rhombohedral Zr₃Ni₂Ge₃S₅O₆ (R3c, rhombohedral) / ML-r²SCAN+rVV10 / G-modulus 39.0 GPa
trigonal Ag₆Sn₂As₂S₉ (P3m1, trigonal) / ML-r²SCAN+D4 / G-modulus 12.7 GPa
monoclinic Li₁₁TiAs₅ (Cm, monoclinic) / ML-r2SCAN / G-modulus 28.9 GPa
tetragonal YSbS (P4/nmm, tetragonal) / ML-r2SCAN / G-modulus 44.7 GPa
ZrTiNb2S6 (P6322) / ML-r2SCAN / G-modulus 66 GPa
tetragonal MnPdPt (I4/mmm, tetragonal) / ML-r2SCAN / G-modulus 72 GPa
Sr2SnC3 (Pmmm) / ML-r²SCAN+rVV10 / G-modulus 31.9 GPa
tetragonal Zr₂N (I4₁/amd, tetragonal) / ML-PBEsol / G-modulus 91 GPa
Ga3AgHg2Bi2O (P-6m2) / ML-r2SCAN / G-modulus 10.3 GPa
monoclinic Nb₅Mo (C2/m, monoclinic) / ML-r2SCAN / G-modulus 34.6 GPa
tetragonal Ta₄CrFe₃ (P4/mmm, tetragonal) / ML-r2SCAN / G-modulus 89 GPa
triclinic ordered Sr₁.₅Ca₁.₅Li₂Ge₄P₅C₆ (P1, triclinic) / ML-r2SCAN / G-modulus 46.9 GPa
triclinic Ba₄HfN₄ (P1̄, triclinic) / ML-r2SCAN / G-modulus 19.7 GPa
tetragonal SrGa₂Sn₂ (I4/mmm, tetragonal) / ML-r2SCAN / G-modulus 10.8 GPa
Sr2CaSn3O6 (Pmmn) / ML-r²SCAN+rVV10 / G-modulus 23.5 GPa
hexagonal Hf₃CoGa₃Sn₂ (P6̄2m, hexagonal) / ML-r2SCAN / G-modulus 39.3 GPa
orthorhombic Y₂Mn₂Al₄In₂Pd₃ (Amm2, orthorhombic) / ML-r2SCAN / G-modulus 48.9 GPa
monoclinic LuAs₃O₉ (Cc, monoclinic) / ML-r2SCAN / G-modulus 24.7 GPa
rhombohedral ordered Mg₀.₅Zn₀.₅TiPd₂ (R3̄m, rhombohedral) / ML-r2SCAN / G-modulus 34.8 GPa
cubic MgGe₂Pt₄ (Fd3̄m, cubic) / ML-r2SCAN / G-modulus 37.4 GPa
cubic ZrNi₄Mg (F4̄3m, cubic) / ML-r2SCAN / G-modulus 79 GPa
Hf₂GeC MAX phase / ML-r2SCAN / G-modulus 104 GPa
monoclinic La₄CoAg₂ (C2/m, monoclinic) / ML-r2SCAN / G-modulus 11.6 GPa
monoclinic La₃Pt₂Ga₄ (C2/m, monoclinic) / ML-r²SCAN+rVV10 / G-modulus 34.5 GPa